Values estimated by a neural network

* Cr (110) in contact with TiSi-terminated Ti5Si3 (0001): ML-r2SCAN+rVV10 (remark: this method failed a lab check) work of separation 3.74 J/m²